Machine-learning estimates, not calculations

Pbcn Rh₂S₃(100) grown on F4̄3m HfPdSn(110) / ML-predicted r2SCAN+rVV10 / ideal work of separation (W_sep) 2.3 J/m2
Im3̄m Nb(110) grown on P6/mmm NbB₂(0001) / ML-predicted r2SCAN+rVV10 / ideal work of separation (W_sep) 6.19 J/m2
F4̄3m NiMnSb(111) grown on Fm3̄m VN(100) / ML-predicted r2SCAN+rVV10 / ideal work of separation (W_sep) 2.59 J/m2
Amm2 BaTiO₃(100) grown on P3̄m1 La₂O₂S(011̄1) / ML-predicted r2SCAN+rVV10 / ideal work of separation (W_sep) 1.51 J/m2
F-43m CdS(100) on I-42m Cu2ZnSiTe4(001) / ML-predicted r2SCAN+rVV10 / ideal work of separation (W_sep) 1.22 J/m2
I4₁/amd YSi₂(001) grown on Pm3̄m TiTc(100) / ML-predicted r2SCAN+rVV10 / ideal work of separation (W_sep) 4.68 J/m2
R3̄m Bi₃Se₄(0001) grown on Fd3̄m Si(110) / ML-predicted r2SCAN+rVV10 (remark: this method failed a lab check: work of separation) / ideal work of separation (W_sep) 1.65 J/m2
Cu(111) on ScPO4(100) (zircon structure) / ML-predicted r2SCAN+rVV10 (remark: this method failed a lab check: a work of adhesion's change between two substrates) / separation work 0.66 J/m2